These calculated values have been blurred a little, so none is exact.

Evaluating the maximum saddle-point energy of jumps in which the solute moves for migration of the Ga_Zr–V_Zr pair in ZrN (zirconium(III) nitride) (Fm-3m, no. 225, rock-salt) (remark: The lowest form has the vacancy as far from the guest as the definition allows, so they may repel, and be kept together only by the definition) with approximate r2SCAN gives 0.6 eV.
If you need the maximum saddle-point energy of jumps in which the solute moves for migration of the O_Ge–V_Ge pair in Ge (germanium) (q=0) (remark: At the lowest form or the saddle a carrier is only weakly bound, and spreads over much of the supercell), approximate r2SCAN gives about 1.1 eV.
Property: maximum saddle-point energy of jumps in which the solute moves; system: Si migration by the vacancy mechanism in Y2O3 (Ia-3, bixbyite, on Y's site, paired with a vacancy of Y, charge -2); approximate HSE06 value: about 2.15 eV.
Evaluating the maximum saddle-point energy of jumps in which the solute moves for Cu migration by the vacancy mechanism in Co (P63/mmc, hcp, on Co's site, paired with a vacancy of Co) with approximate r2SCAN gives about 1.2 eV.
The short answer is that the approximate HSE06 maximum saddle-point energy of jumps in which the solute moves for migration of the Cl_O–V_O pair in Y2O3 (yttrium sesquioxide) (Ia-3, no. 206, bixbyite, q=+3) is 1.4 eV.
The entry for Te migration by the vacancy mechanism in SiC (P63mc, 4H, on Si's site, paired with a vacancy of Si, charge +1, unpaired electrons: 1) records the approximate r2SCAN maximum saddle-point energy of jumps in which the solute moves as 4.98 eV.
Property: maximum saddle-point energy of jumps in which the solute moves; system: migration of the As_N–V_N pair in BN (boron nitride) (P63/mmc, no. 194, hexagonal, q=+1); approximate r2SCAN value: about 3.42 eV.
With the approximate r2SCAN functional, the maximum saddle-point energy of jumps in which the solute moves for migration of the S_P–V_P pair in GaP (gallium monophosphide) (q=+2) (remark: The guest and the vacancy have formal charges of one sign, so they may repel, and be kept together only by the definition) works out to about 2.25 eV.
The approximate r2SCAN functional places the maximum saddle-point energy of jumps in which the solute moves for S migration by the vacancy mechanism in Al2O3 (R-3c, corundum, on O's site, paired with a vacancy of O, charge +2) at 3.16 eV.
According to approximate r2SCAN, the maximum saddle-point energy of jumps in which the solute moves for migration of the In_Ta–V_Ta pair in Ta (elemental tantalum) (Im-3m, no. 229, bcc) equals 0.3 eV.
If approximate r2SCAN is used for migration of the Sn_C–V_C pair in C (carbon) (Fd-3m, no. 227, diamond-cubic, q=-2) (remark: r2SCAN's barrier changed by -0.90 eV from the smaller supercell to the larger, so it may not be converged in the cell's size), the resulting maximum saddle-point energy of jumps in which the solute moves is about 9.63 eV.
The value we adopt for the approximate r2SCAN maximum saddle-point energy of jumps in which the solute moves of migration of the Pd_Ti–V_Ti pair in Ti (titanium) (P63/mmc, no. 194, hcp) is about 1.02 eV.
The approximate r2SCAN data give the maximum saddle-point energy of jumps in which the solute moves for migration of the Si_Rh–V_Rh pair in Rh (elemental rhodium) as about 0.6 eV.
Next is migration of the Al_B–V_B pair in BN (boron nitride) (F-43m, no. 216, zinc-blende, q=-3), where approximate r2SCAN puts the maximum saddle-point energy of jumps in which the solute moves at about 0.25 eV.
At the approximate r2SCAN level, the maximum saddle-point energy of jumps in which the solute moves for Be migration by the vacancy mechanism in AlAs (F-43m, zinc-blende, on Al's site, paired with a vacancy of Al, charge -4) (remark: The guest and the vacancy have formal charges of one sign, so they may repel, and be kept together only by the definition) is about 2.10 eV.
The maximum saddle-point energy of jumps in which the solute moves obtained with approximate HSE06 for migration of the Si_Zr–V_Zr pair in ZrO2 (zirconium(IV) oxide) (P21/c, no. 14, monoclinic, q=-4) is about 3.77 eV.
